Calculated results with some random noise added

{"formula": "polar orthorhombic HfO2", "case": "nearest-neighbor pair of Y at a Hf site and Al on the Hf site", "xc": "approximate HSE06", "binding energy (positive if they attract) (Al_Hf(0) + Y_Hf(0) → Al_Hf–Y_Hf(0)) [eV]": 1.24}